Surrogate-model predictions

At the surrogate DFT-HSE06 level, vanadium in an interstitial position adjacent to the Ge self-interstitial in zinc-blende SiGe (chemically ordered alloy) shows a binding energy E_b (energy released on pairing) for (Ge_i-vanadium_i) (q = 0) formed from Ge_i (q = 0) + vanadium_i (q = 0) of 1.13 eV.
According to ML-predicted DFT-HSE06, a Ru-vacancy complex in diamond cubic elemental silicon (remark: shallow levels aren't counted) has a (0/-) defect level above the top of the valence band of 0.91 eV.
According to estimated DFT-HSE06, Li in an interstitial position adjacent to Be in an interstitial position in alpha-aluminium oxide (remark: shallow levels aren't counted) has a (3+/+) defect level above the top of the valence band of 5.31 eV.
At the ML-estimated DFT-HSE06 level, Nb on Ga's site next to Te on N's site in wurtzite GaN (space group P63mc) shows a binding energy E_b (energy released on pairing) for (Nb_Ga-Te_N) (q = +1) formed from Nb_Ga (q = 0) + Te_N (q = +1) of 0.61 eV.